Rough figures, taken from calculations and perturbed at random

{"formula": "alpha-Al2O3", "sg": "R-3c", "case": "Cl on O's site next to La on Al's site", "xc": "approximate HSE06", "(+/2+) level relative to the valence band maximum [eV]": 0.68}
{"formula": "HfZrO4", "sg": "Pc", "case": "La on Hf's site next to Mg on Hf's site, an ordered alloy", "xc": "approximate HSE06", "(3−/−) level relative to the valence band maximum [eV]": 1.47}
{"formula": "3C-SiC", "sg": "F4̄3m", "case": "nearest-neighbor N_C–Vac_C pair", "xc": "approximate HSE06", "(+/2+) level relative to the valence band maximum [eV]": 1.28}
{"formula": "cubic Y2O3", "sg": "Ia-3", "case": "Ca on Y's site next to Hf on Y's site", "xc": "approximate HSE06", "remark": "at or just beyond a band edge in HSE06", "(2−/−) level relative to the valence band maximum [eV]": 5.35}
{"formula": "ferroelectric orthorhombic HfO₂", "case": "nearest-neighbor F_O–Vac_Hf pair", "xc": "approximate HSE06", "remark": "F_O–v_Hf(+1) can rearrange into a lower defect; the host may rearrange around F_O–v_Hf(+1); the host may rearrange around F_O–v_Hf(0); F_O–v_Hf can rearrange into a lower defect", "(0/+) level relative to the valence band maximum [eV]": 1.1}
{"formula": "alpha-quartz SiO₂", "case": "nearest-neighbor Hf_Si–Vac_Si pair", "xc": "approximate HSE06", "remark": "the host may rearrange around Hf_Si–v_Si(-1); Hf_Si–v_Si can rearrange into a lower defect", "(−/0) level relative to the valence band maximum [eV]": 2.5}
{"formula": "h-BN", "case": "nearest-neighbor C_B–Si_B pair", "xc": "approximate HSE06", "(0/+) level relative to the valence band maximum [eV]": 2.87}
{"formula": "c-Si", "case": "complex of an Au substitutional and vanadium in an interstitial position", "xc": "approximate HSE06", "(+/2+) level relative to the valence band maximum [eV]": 0.41}